| Formula | Symmetry | Case | Theory | Remark | ε(0/+1) − E_v [eV] |
|---|---|---|---|---|---|
| BaTiF6 | R-3m, rhombohedral | Ga incorporated on the Ti sublattice (Ga_Ti) | ML-HSE06 | further charges may be stable | 0.70 |
| Ca5Ga6O14 | Cmc21, orthorhombic | Si incorporated on the Ga sublattice (Si_Ga) | ML-r2SCAN with HSE06 band edges | further charges may be stable | 4.85 |
| C10H8N4O2 | P21/c, monoclinic | missing O atom (v_O) | ML-r2SCAN with HSE06 band edges | further charges may be stable | 0.37 |
| BiGaCrO6 | P42nm, tetragonal | N incorporated on the O sublattice (N_O) | ML-r2SCAN with HSE06 band edges | further charges may be stable | 0.66 |